Surrogate-model predictions

Formula & Symmetry & Case & Method & Remark & Result \\
\hline
3C-CSi & F-43m & germanium at the carbon position next to oxygen at the carbon position (GeC–OC) & ML-predicted HSE06 & - & binding energy of the complex (energy cost of separating the pair) for neutral defects 0.78 eV \\
C & Fd-3m & substitutional gallium atom next to a substitutional magnesium atom (GaC–MgC) & surrogate HSE06 & - & binding energy of the complex (energy cost of separating the pair) for Ga_C¹⁺ + Mg_C¹⁺ ⇌ (Ga_C–Mg_C)²⁺ 4.7 eV \\
polar orthorhombic HfO2 & Pca21 & iron interstitial migration, q=0 & ML-predicted r2SCAN & - & migration barrier 1.49 eV \\
Si & - & interstitial carbon next to interstitial cobalt (C_i–Co_i) & estimated HSE06 & shallow levels aren't counted & (1−/0) CTL above the VBM 0.87 eV \\
AlN & - & tin at the aluminum position next to titanium at the aluminum position (SnAl–TiAl) & surrogate HSE06 & shallow levels aren't counted & (0/1+) CTL below the CBM 1.46 eV \\
tetragonal O2Zr & P42/nmc & zinc interstitial migration, q=0 & estimated r2SCAN & - & migration barrier 1.28 eV \\
rutile GeO2 & - & silver at the germanium position next to interstitial manganese (Ag_Ge–Mn_i) & ML-estimated HSE06 & shallow levels aren't counted & (1−/0) CTL below the CBM 1.7 eV \\
molybdenite (MoS2) & P63/mmc & antimony at the molybdenum position next to strontium at the molybdenum position (SbMo–SrMo) & ML-estimated HSE06 & shallow levels aren't counted & (3−/2−) CTL above the VBM 1.19 eV \\
hexagonal La2O3 & - & gallium at the lanthanum position next to a vacancy on the oxygen sublattice (GaLa–VO) & ML-estimated HSE06 & - & binding energy of the complex (energy cost of separating the pair) for Ga_La⁰ + V_O¹⁺ ⇌ (Ga_La–V_O)¹⁺ 0.46 eV \\
alpha-quartz SiO2 & P3221 & interstitial Na next to interstitial O & surrogate HSE06 & shallow levels aren't counted & (0/1+) CTL above the VBM 2.76 eV \\
bulk 2H-S2W & P63/mmc & hafnium interstitial migration, q=+2 & estimated r2SCAN & - & migration barrier 1.71 eV \\
GaN & - & gallium-vacancy-assisted migration of gallium-site iron, q=+2 & ML-predicted r2SCAN & - & migration barrier 2.81 eV \\